Surrogate-model predictions for real and hypothetical materials (not simulated directly)

With ML-r²SCAN, we obtain for the neutral nitrogen vacancy (V_N) in Na18Ge9AsN17 (P3m1, No. 156) (N-rich conditions) an energy of formation of 1.35 eV.